Learned estimates of DFT results.

When Y3InBMo2N3 (C2/m) is calculated with ML-r²SCAN, the imaginary dielectric function ε$_{2}$ (interband only) at 3 eV is 12.1. We ran ML-r²SCAN on ZnNiPd$_{2}$Ta$_{4}$ (R$\bar{3}$m, #166) and found that its imaginary dielectric function ε$_{2}$ (interband only) at 3 eV is 15.1. We ran ML-r²SCAN on RhCoSb$_{2}$ (Pmma, #51) and found that its imaginary dielectric function ε$_{2}$ (interband only) at 3 eV is 10.9. When β-Sr$_{2}$GeN$_{2}$ is calculated with ML-r²SCAN, the imaginary dielectric function ε$_{2}$ (interband only) at 3 eV is 4.26. When MgZr4Pd (P4/mmm) is calculated with ML-r²SCAN, the imaginary dielectric function ε$_{2}$ (interband only) at 3 eV is 13.0. When AuLa$_{4}$Ge (P4/mcc, #124) is calculated with ML-r²SCAN, the imaginary dielectric function ε$_{2}$ (interband only) at 3 eV is 8.1. When Ta$_{9}$FeMg$_{3}$Si$_{5}$ (Cccm, #66) is calculated with ML-r²SCAN, the imaginary dielectric function ε$_{2}$ (interband only) at 3 eV is 15.6. We ran ML-r²SCAN on Sr$_{2}$Pt$_{4}$Ge$_{3}$Ag (P$\bar{4}$m2, #115) and found that its imaginary dielectric function ε$_{2}$ (interband only) at 3 eV is 8.1. When Pt$_{4}$Sr$_{3}$Si$_{4}$ (Immm, #71) is calculated with ML-r²SCAN, the imaginary dielectric function ε$_{2}$ (interband only) at 3 eV is 6.25. When Pd3Ge (I4/mmm) is calculated with ML-r²SCAN, the imaginary dielectric function ε$_{2}$ (interband only) at 3 eV is 11.7. When Si$_{4}$WMn$_{5}$ (P4/mmm, #123) is calculated with ML-r²SCAN, the imaginary dielectric function ε$_{2}$ (interband only) at 3 eV is 20.1. We ran ML-r²SCAN on In$_{5}$Au$_{2}$Sc$_{4}$ (P2/m, #10) and found that its imaginary dielectric function ε$_{2}$ (interband only) at 3 eV is 13.7. We ran ML-r²SCAN on InCuCa (Pnma, #62) and found that its imaginary dielectric function ε$_{2}$ (interband only) at 3 eV is 8.2. When PdCu$_{4}$Ba$_{2}$Ge$_{3}$ (P$\bar{4}$m2, #115) is calculated with ML-r²SCAN, the imaginary dielectric function ε$_{2}$ (interband only) at 3 eV is 8.9. When GaNi$_{5}$Y$_{12}$ (Immm, #71) is calculated with ML-r²SCAN, the imaginary dielectric function ε$_{2}$ (interband only) at 3 eV is 11.4. When Rh$_{4}$CaB$_{4}$ (P4$_{2}$/nmc, #137) is calculated with ML-r²SCAN, the imaginary dielectric function ε$_{2}$ (interband only) at 3 eV is 14.0. We ran ML-r²SCAN on Rh$_{5}$Ni$_{2}$La$_{4}$ (P2/m, #10) and found that its imaginary dielectric function ε$_{2}$ (interband only) at 3 eV is 17.0. When Zr3CoCu2 (Cmmm) is calculated with ML-r²SCAN, the imaginary dielectric function ε$_{2}$ (interband only) at 3 eV is 11.8. When Sc3Au7Ge4 (I4mm) is calculated with ML-r²SCAN, the imaginary dielectric function ε$_{2}$ (interband only) at 3 eV is 14.9. We ran ML-r²SCAN on Nb3NRu3 (P63/m) and found that its imaginary dielectric function ε$_{2}$ (interband only) at 3 eV is 28.5. When GaSc$_{4}$N$_{2}$S (P$\bar{6}$m2, #187) is calculated with ML-r²SCAN, the imaginary dielectric function ε$_{2}$ (interband only) at 3 eV is 7.43. When AuSc$_{3}$Si$_{3}$ (C2/m, #12) is calculated with ML-r²SCAN, the imaginary dielectric function ε$_{2}$ (interband only) at 3 eV is 14.4. We ran ML-r²SCAN on CuPd$_{5}$Mo$_{2}$ (Amm2, #38) and found that its imaginary dielectric function ε$_{2}$ (interband only) at 3 eV is 23.6. We ran ML-r²SCAN on Al$_{14}$Ti (P4$_{2}$/mnm, #136) and found that its imaginary dielectric function ε$_{2}$ (interband only) at 3 eV is 14.9. When Zr$_{3}$GeSb (Cmmm, #65) is calculated with ML-r²SCAN, the imaginary dielectric function ε$_{2}$ (interband only) at 3 eV is 13.2. When Ca4AgSbRu3Rh5 (C2/m) is calculated with ML-r²SCAN, the imaginary dielectric function ε$_{2}$ (interband only) at 3 eV is 12.2. We ran ML-r²SCAN on Zn$_{3}$InAg$_{4}$Sr$_{2}$ (P$\bar{4}$m2, #115) and found that its imaginary dielectric function ε$_{2}$ (interband only) at 3 eV is 3.15. When InSnIr$_{2}$Y (Pmmm, #47) is calculated with ML-r²SCAN, the imaginary dielectric function ε$_{2}$ (interband only) at 3 eV is 11.6. When CaYIn4Ga2 (P-6m2) is calculated with ML-r²SCAN, the imaginary dielectric function ε$_{2}$ (interband only) at 3 eV is 12.1. When BiPa$_{4}$As$_{3}$ (Imm2, #44) is calculated with ML-r²SCAN, the imaginary dielectric function ε$_{2}$ (interband only) at 3 eV is 14.1. When Pd$_{2}$LaSrSb$_{2}$ (P$\bar{3}$m1, #164) is calculated with ML-r2SCAN+rVV10, the imaginary dielectric function ε$_{2}$ (interband only) at 3 eV is 7.74. We ran ML-r²SCAN on RhLaGe (Cmce, #64) and found that its imaginary dielectric function ε$_{2}$ (interband only) at 3 eV is 13.7.